Surrogate-model predictions

[ML-predicted r2SCAN+rVV10] cubic InP (111)A with a hexagonal CdSe (0001)B overlayer: work of separation = 1.69 J/m2
[ML-predicted r2SCAN+rVV10] Ga (010) bonded to rhenium trioxide-type ReO3 (110) (remark: this method has passed no lab check, and failed one on pairs that react): work of separation = 0.97 J/m2
[ML-predicted r2SCAN+rVV10] hexagonal WS2 (0001) with a hexagonal MnAs (10-11) overlayer (remark: this method failed a lab check: work of separation): work of separation = 0.47 J/m2
[ML-predicted r2SCAN+rVV10] TiSi2 (001) (Fddd) with a β′-TaRu (111) overlayer: work of separation = 4.31 J/m2
[ML-predicted r2SCAN+rVV10] cubic Lu2Ti2O7 (100) with a cubic HfN (100) overlayer (remark: this method failed a lab check: work of separation): work of separation = 1.81 J/m2
[ML-predicted r2SCAN+rVV10] P6/mmm YSi2(11-20) on Fm-3m Pt(111): work of separation = 3.93 J/m2
[ML-predicted r2SCAN+rVV10] monoclinic SrSiO3 (100) with a rock-salt KF (100) overlayer: work of separation = 0.55 J/m2
[ML-predicted r2SCAN+rVV10] P-6m2 MoP(10-10) on Immm K2PtS2(001) (remark: this method failed a lab check: work of separation): work of separation = 0.54 J/m2